Crystal	Space group	Functional	Remark	Result
TiNbInC	P-6m2	ML-r2SCAN	-	ΔH_f -0.66 eV/atom
Cc Cu2GeS3(010) on Pmn21 Ag3PS4(010)	-	ML-r²SCAN+rVV10 with HSE06 band edges	-	valence band step from Ag₃PS₄ to Cu₂GeS₃ 0.73 eV
Sc2MgV	Pmmm	ML-r2SCAN	-	predicted energy band gap 0.00 eV
YSb on Si(111)	-	ML-r²SCAN with HSE06 band edges	this method failed a lab check	electron barrier height 0.39 eV
C₂H₇N₄O₅PZn	R3c, no. 161	ML-r²SCAN+rVV10	-	hole effective mass m_h* 6.4 m₀
Ir₆Sn₂B	P6̄m2, no. 187	ML-r2SCAN	-	ΔH_f -0.09 eV/atom
Al₀.₀₆₂₅Ga₀.₉₃₇₅Sb/In₀.₁₈₇₅Ga₀.₈₁₂₅Sb, (001) orientation, at the in-plane lattice constant of InP	-	ML-HSE06 with spin–orbit coupling	this method failed a lab check	conduction band step from Al₀.₀₆₂₅Ga₀.₉₃₇₅Sb to In₀.₁₈₇₅Ga₀.₈₁₂₅Sb -0.13 eV
YRhTiO₅	C2/c, no. 15	ML-r²SCAN+U	-	hole effective mass m_h* 2.44 m₀